Machine-learning estimates, not calculations

- C in Fd-3m, Co on C's site next to interstitial Co: surrogate HSE06 hybrid DFT (remark: shallow levels aren't counted) (0/1-) charge transition level below the CBM 0.68 eV